## a-Zr0.8Sr0.2O1.8/InGaAs2
ML-r2SCAN with hybrid band edges results
remark: a learned potential made the glass; this method failed a lab check
conduction band discontinuity (Zr0.8Sr0.2O1.8 minus InGaAs2): 2.57 eV